| compound | symmetry | system | theory | remark | result |
|---|---|---|---|---|---|
| amorphous La0.9Sc0.1O1.5/SiGe | - | - | ML-r2SCAN with hybrid band edges | a learned potential made the glass; this method failed a lab check | CBM of the insulator relative to the semiconductor 2.21 eV |
| amorphous Al2O3 with a crystalline Hf3WC4 metal gate, with 4.5 interfacial O atoms per nm² | - | - | ML-r²SCAN | a learned potential made the glass | W_sep (unrelaxed) 2.74 J/m² |
| ZnInGaON2 | Cc | - | ML-r²SCAN | - | heat of formation -0.74 eV/atom |
| TiN(100) deposited on BeSe(111)A | - | - | ML-r2SCAN+rVV10 with HSE06 band edges | this method failed a lab check | electron injection barrier 1.57 eV |
| TiGa3/ZnSe(001) interface | - | - | ML-r²SCAN | - | specific interfacial energy 0.77 J/m² |
| Zn5Ta2Mn2O14 | P-1 | - | ML-r2SCAN+U+rVV10 | - | estimated VBM–CBM gap 1.99 eV |
| Sc5Al2Te2 | Cmce | - | ML-r²SCAN | - | ħω_p 1.57 eV |
| La12ZnCu2Te6 (130) | Cmcm | - | an ML model of the study of adsorption in HSE06 (starting from r2SCAN's structures) | - | chlorine adsorption energy calculated with the HSE06 hybrid functional -3.02 eV |
| Zr6Al4Ga4BiSb | I4/mmm | - | ML-r²SCAN | - | ħω_p 3.01 eV |
| InIr2Mn2 (103) | I4/mmm | - | ML-r²SCAN | - | work function Φ 4.36 eV |
| AlB3O6 (aluminum metaborate) | C2/c | - | ML-r2SCAN+rVV10, averaged at 300 K | - | mean hole effective mass mh* 2.94 m₀ |
| BiOCl monolayer on a NiAl(110) electrode | - | - | ML-r2SCAN+rVV10 with HSE06 band edges | this method failed a lab check | electron injection barrier -0.01 eV |
| SrAgZn2Al | Imm2 | - | ML-r²SCAN | - | estimated VBM–CBM gap 0.00 eV |
| CaCoSi2 | Cmcm | Co and Si on each other's sites, charge: 0 | ML-r²SCAN | - | energy cost of swapping two nearby atoms 1.25 eV |
| In2O(PO4) | P-1 | - | ML-r²SCAN | - | mean κ_lat at 300 K with no phonon–isotope scattering (r2SCAN phonon BTE) 3.9 W/m-K |
| Mg2ZnN2 | P63/mmc | - | ML-DD-RSH-CAM with spin-orbit coupling | - | estimated VBM–CBM gap 2.23 eV |